Surrogate-model predictions

* baddeleyite (ZrO2), N atom occupying an O lattice site paired with a Te atom occupying an O lattice site: ML-predicted HSE06 hybrid DFT binding energy Eb for N_O′ + Te_O× → (N_O–Te_O)′ (positive if bound) 0.24 eV
* monoclinic HfO2 (space group P21/c), Ba atom occupying a Hf lattice site paired with a K atom occupying a Hf lattice site: surrogate HSE06 hybrid DFT (remark: shallow levels aren't counted) (5-/3-) thermodynamic transition level above the valence band edge 2.57 eV
* α-Al2O3, La atom occupying an Al lattice site paired with Be in an interstitial position: ML-estimated HSE06 hybrid DFT binding energy Eb for neutral pair from neutral constituents (positive if bound) 0.36 eV
* α-quartz GeO2 (space group P3121), Be in an interstitial position paired with F in an interstitial position: ML-HSE06 hybrid DFT binding energy Eb for EF at midgap (positive if bound) 2.31 eV